Surrogate-model predictions

The iodine–lithium complex (I_N–Li_i) in wurtzite gallium(III) nitride (P63mc) was studied in ML-predicted HSE06, where its binding energy E_b (I_N[0] + Li_i[+1] → (I_N-Li_i)[+1], positive if bound) equals 0.33 eV.

Within ML-estimated HSE06, the beryllium–lithium complex (Be_i–Li_i) in cubic indium sesquioxide is found to have a binding energy E_b (neutral defects, positive if bound) of -0.56 eV.

Within ML-estimated HSE06, interstitial H next to interstitial vanadium (V, which isn't a vacancy) in zinc-blende InP (F-43m) is found to have a binding energy E_b (Fermi level in the middle of the gap, positive if bound) of 0.53 eV.

The cobalt–fluorine complex (Co_i–F_i) in diamond cubic silicon (Fd-3m) was studied in ML-HSE06, where its binding energy E_b (Fermi level at the valence band maximum, positive if bound) equals -0.14 eV.

The manganese–sulfur complex (Mn_Hf–S_O) in monoclinic hafnium dioxide (P21/c) was studied in estimated HSE06, where its binding energy E_b (neutral defects, positive if bound) equals 1.66 eV.

In on Zr's site next to Se on O's site in monoclinic ZrO2 (P21/c) was studied in surrogate HSE06, where its binding energy E_b (In_Zr[−1] + Se_O[+4] → (In_Zr-Se_O)[+3], positive if bound) equals 1.5 eV.

The arsenic–tantalum complex (As_O–Ta_Hf) in ordered Hf0.5Zr0.5O2 (Pc) (alloy in an ordered configuration) was studied in ML-HSE06, where its binding energy E_b (As_O[+5] + Ta_Hf[+1] → (As_O-Ta_Hf)[+6], positive if bound) equals -0.37 eV.

Within surrogate HSE06, the aluminum–scandium complex (Al_Zn–Sc_Zn) in zinc-blende ZnSe (F-43m) is found to have a binding energy E_b (Al_Zn[+1] + Sc_Zn[+1] → (Al_Zn-Sc_Zn)[+2], positive if bound) of -0.28 eV.

Within ML-predicted HSE06, Mg on Si's site next to a vacancy of Si in alpha-quartz SiO2 (P3221) is found to have a binding energy E_b (Mg_Si[−2] + Va_Si[−2] → (Mg_Si-Va_Si)[−4], positive if bound) of -1.12 eV.

The cobalt–hydrogen complex (Co_i–H_i) in alpha-aluminium oxide was studied in surrogate HSE06, where its binding energy E_b (Co_i[−1] + H_i[−1] → (Co_i-H_i)[−2], positive if bound) equals 0.25 eV.

Interstitial Li next to interstitial Li in BN (F-43m) was studied in ML-predicted HSE06, where its binding energy E_b (Li_i[−1] + Li_i[+1] → (Li_i-Li_i)[0], positive if bound) equals 2.48 eV.

The indium–sodium complex (In_Ga–Na_Ga) in β-gallia was studied in ML-estimated HSE06, where its binding energy E_b (In_Ga[0] + Na_Ga[−2] → (In_Ga-Na_Ga)[−2], positive if bound) equals -0.01 eV.

Within estimated HSE06, the boron–sulfur complex (B_Hf–S_O) in zircon-type hafnium orthosilicate is found to have a binding energy E_b (Fermi level in the middle of the gap, positive if bound) of 1.89 eV.

Within ML-estimated HSE06, P on N's site next to interstitial O in beta-Si3N4 (P63/m) is found to have a binding energy E_b (P_N[0] + O_i[0] → (P_N-O_i)[0], positive if bound) of 2.16 eV.

As on N's site next to Li on Al's site in wurtzite AlN (P63mc) was studied in estimated HSE06, where its binding energy E_b (neutral defects, positive if bound) equals 2.94 eV.

The fluorine–hydrogen complex (F_i–H_i) in carbon (C) (Fd-3m) was studied in ML-predicted HSE06, where its binding energy E_b (Fermi level at the valence band maximum, positive if bound) equals 2.63 eV.